# Estimates from a network trained on simulations for known or invented materials (not calculations)

When SmSb3Se6 (P21/m) is calculated with ML-r2SCAN+rVV10, the hole effective mass is 0.9 m_e.
We ran ML-r²SCAN on the (10-17) surface of BaPb2Bi2 (R-3m) and found that its work function Φ is 3.5 eV.